ludwigite-type Ni2GaO2(BO3) was studied in ML-r²SCAN+U and HSE06, where its static dielectric constant equals 8.9. CsNp(SO4)2 (P2_1/c, monoclinic) was studied in ML-r2SCAN, where its static dielectric constant equals 8.1. Within ML-r2SCAN, the holmium gallium oxide HoGaO3 (Ia-3, cubic) is found to have a static dielectric constant of 14.2. Within ML-r²SCAN+U and HSE06, the gadolinium nickel manganese oxide Gd2NiMnO6 (R-3, rhombohedral) is found to have a static dielectric constant of 21.1. BaCa3Se4 (P63/mmc) was studied in ML-r²SCAN and r²SCAN+rVV10, where its static dielectric constant equals 11.4. GeMoO4 (P-1, triclinic) was studied in ML-HSE06, where its static dielectric constant equals 17.3. Within ML-r²SCAN+rVV10, GeTe (Cmc2_1, orthorhombic) is found to have a static dielectric constant of 31.2. Within ML-r2SCAN, the calcium gallium aluminum oxide CaGa2Al2O7 (R32, rhombohedral) is found to have a static dielectric constant of 7.7. Within ML-r²SCAN+U, with HSE06's ε∞, the barium holmium strontium oxide BaHo2SrO5 (Immm, orthorhombic) is found to have a static dielectric constant of 24.3. Within ML-r²SCANh, Hf9TiSnO21 (P-1) is found to have a static dielectric constant of 26.3. the yttrium cobalt tungsten oxide Y2CoWO6 (P2_1/c, monoclinic) was studied in ML-r²SCAN+U and HSE06, where its static dielectric constant equals 19.8. Within ML-r²SCAN and r²SCAN+rVV10, the rubidium cadmium arsenide Rb4CdAs2 (R-3m, rhombohedral) is found to have a static dielectric constant of 8.0. Within ML-r²SCAN and HSE06, the copper gallium oxide CuGa3O6 (P2_1/m, monoclinic) is found to have a static dielectric constant of 13.1. GaTiAsO6 (P-31c, trigonal) was studied in ML-r2SCAN, where its static dielectric constant equals 29.0. Within ML-r2SCAN, the indium gallium aluminum oxide InGa2AlO6 (C2/c, monoclinic) is found to have a static dielectric constant of 10.3. Within ML-r²SCAN+U and HSE06, Ba6MnIn(BO3)6 (I4/mmm, tetragonal) is found to have a static dielectric constant of 11.5. Na6Zn2CuSn3O12 (P-1) was studied in ML-r2SCAN, where its static dielectric constant equals 11.5. Within ML-r2SCAN, Pb2WO5 (C2/m) is found to have a static dielectric constant of 18.6. Within ML-HSE06, ScVPdRuS2I2 (Ima2, orthorhombic) is found to have a static dielectric constant of 13.4. Within ML-r²SCAN and r²SCAN+rVV10, the indium tin bismuth iodide In2Sn2Bi3I15 (Pm, monoclinic) is found to have a static dielectric constant of 19.3. Ga2TeSe2 (Pm, monoclinic) was studied in ML-r²SCANh, where its static dielectric constant equals 9.7. Within ML-r²SCAN+D4, K2(SH)I (P21/m) is found to have a static dielectric constant of 5.61. Within ML-r2SCAN, Sr2Ga2S5 (P42/mnm) is found to have a static dielectric constant of 10.6. Li6Cu2Ge4Mo3SO16 (P2_1/c, monoclinic) was studied in ML-r²SCAN, with HSE06's ε∞, where its static dielectric constant equals 9.6.